Estimates for ideal, clean interfaces

Crystal	Functional	Remark	W_sep [J m-2]
cubic CsAu (100) covered by cubic Pd₃Sn (100)	ML-r²SCAN+rVV10	this method failed a lab check: work of separation	1.47
hexagonal Zr (101̄0) covered by hexagonal Tb (101̄1)	ML-r²SCAN+rVV10	-	2.59